We used a machine-learned model to estimate what the named method would give for every value below; these are not calculations or measurements. Some random noise has been added.

Based on ML-r²SCAN, the film-substrate work of separation (including relaxation, with the impurity remaining on the surface where it is more stable) for a layer of Sb (0001) on a substrate of Mo-terminated Mo3Si (001) with B at 7.4 atoms per nm² sandwiched between them (remark: not checked against measurements) is estimated at about 1.2 J m⁻².
[ML-r²SCAN] The energy of segregation (dopant at the optimal interface site minus dopant in the semiconductor) for a single F interstitial at an interface site in the HfMo2 (relaxed from COD 1522747)/Si (110) stack (remark: an idealized interface) is about -0.6 eV.
Note on the complex formed by a tellurium substitutional on oxygen and chromium at an interstitial site in α-SnO (P4/nmm, no. 129): binding energy (positive means attraction) for neutral pair from neutral constituents with ML-HSE is -0.48 eV.
For reference, the ML-HSE Eb (neutral pair from neutral constituents, energy cost of separating the pair) for Fe on Al's site next to interstitial F in theta-Al2O3 (C2/m) is about 1.37 eV.
With the ML-HSE functional, the E_b (positive if bound) for neutral pair from neutral constituents for the Hf_Si–W_Si center in zinc-blende SiGe (chemically ordered alloy) works out to about 0.56 eV.
Method: ML-HSE; property: E_bind for neutral defects (positive means attraction); structure: H on Ge's site next to interstitial S in zinc-blende SiGe (F-43m, an ordered alloy); value: 3.34 eV.
The ML-r²SCAN value of the relaxed work of separation (impurity left on the energetically preferred surface) for Ir (111)/MoB2 (01-12) with a sheet density of 2.3e14 H atoms per cm² between film and substrate (remark: not checked against measurements) is about 2.8 J m⁻².
Density functional theory with ML-HSE puts the binding energy (neutral pair from neutral constituents, energy released on pairing) for Cr on Si's site next to Sn on Ge's site in zinc-blende SiGe (F-43m, an ordered alloy) at 0.5 eV.
The ML-r²SCAN best-site segregation energy (interface minus semiconductor interior) for the Nb0.9Ti0.1O2.45/SiGe (001) heterointerface hosting Al substituting for Si (remark: an idealized interface; a learned potential made the glass) is -1.5 eV.
ML-r²SCAN predicts the interface segregation energy for a single Na interstitial at the junction of Ti (hcp) and Ge (110) (remark: an idealized interface) to be -1.4 eV.
The ML-HSE data give the pairing energy for neutral defects (positive if bound) for a defect pair of a Ta interstitial defect and substitutional Sr in Ge as 2.24 eV.
The ML-HSE number for the binding energy (positive if they attract) (between neutral defects) of the complex formed by interstitial Co and interstitial Zn in rutile GeO$_{2}$ is about -0.26 eV.
